Q: What does ML-DFT (r2SCAN) give for an AgSr gate on amorphous ZrO<sub>2</sub>, interfacial oxygen 4.5 nm⁻² (remark: a learned potential made the glass; this method failed a lab check)?
A: The effective work function is 3.6 eV.

Task: estimate the ML-DFT (r2SCAN) result for a CaSi<sub>3</sub> gate on amorphous HfO<sub>2</sub> (remark: a learned potential made the glass; this method failed a lab check).
Answer: effective work function 3.3 eV